## amorphous Ta58La28Ti14 oxide
ML-r2SCAN meta-GGA results
remark: a learned potential made the glass
static dielectric constant: 21.1

## Im-3m Cr(100) on F-43m AlSb(100)
ML-r2SCAN+rVV10 results
remark: this method failed a lab check
work of separation: 2.09 J/m²

## Ba2CoGe2O7 (space group P-421m), neutral Ge vacancy, Ge-rich
ML-r2SCAN+U results
defect formation energy: 7.31 eV

## hexagonal RbGaO₂ (0001) surface (space group P6₃mc)
ML-r2SCAN meta-GGA results
ionization energy: 3.64 eV

## amorphous Si65Ir22Y13 oxynitride with 39% N
ML-r2SCAN+rVV10 results
remark: a learned potential made the glass
density: 4.51 g/cm³

## RbHPo (space group Amm2)
ML-r2SCAN+rVV10 results
bulk modulus: 14.6 GPa

## interface of SrTi₀.₇₅Sn₀.₂₅O₃ with NaNb₀.₂₅Ta₀.₇₅O₃ on a (001) PbSn₀.₅Ti₀.₅O₃ substrate
an ML model of a dielectric-dependent hybrid + spin-orbit coupling results
remark: this method failed a lab check
hole barrier from the first layer into the second: 0.10 eV

## amorphous silicon aluminum oxynitride (Si₀.₇₈Al₀.₂₂O₁.₆₂N₀.₁₈)
ML-r2SCAN with HSE06's shift results
remark: a learned potential made the glass; this method failed a lab check
predicted Tauc gap: 6.31 eV

## orthorhombic YRhO₃ (space group Pnma)
ML-r2SCAN meta-GGA results
mean lattice thermal conductivity with one isotope of each element at 300 K by the Boltzmann equation in r2SCAN: 6.4 W/(m K)

## TiCGe (space group P63/mmc)
ML-r2SCAN meta-GGA results
phonon-limited resistivity at 300 K: 19.4 μΩ cm

## monoclinic Al₅SbSi₂Te₄ (space group C2/m)
ML-r2SCAN meta-GGA results
electronic permittivity by r2SCAN: 8.3

## triclinic C₂H₃BrCuN (space group P-1)
ML-r2SCAN+rVV10 results
energy of formation: -0.14 eV/atom

## gamma-TaON, point defect Liᵢ
an ML model of the study of a defect (r2SCAN, against HSE06's band edges) results
remark: further charges may be stable
defect's formation energy in mid-gap, under the growth that favours it: -0.59 eV

## interface of Ge₀.₉₃₇₅Si₀.₀₆₂₅ with Ge₀.₅₃₁₂₅Si₀.₄₆₈₇₅ on a (110) InP substrate
ML-HSE06 + spin-orbit coupling results
remark: this method failed a lab check
hole barrier from the first layer into the second: 0.25 eV

## MgCr5Se8 (space group F-43m), neutral Se vacancy, Se-rich
ML-r2SCAN+rVV10 results
defect formation energy: 2.41 eV

## CuMgVO4 (space group Cmcm)
ML-r2SCAN+U+rVV10 results
predicted band gap: 1.50 eV